ML estimates for possibly hypothetical materials:

Crystal & Symmetry & Functional & Formation energy [eV per atom] \\
\hline
MgTaP & No. 129 & ML-DFT (r2SCAN) & -0.7 \\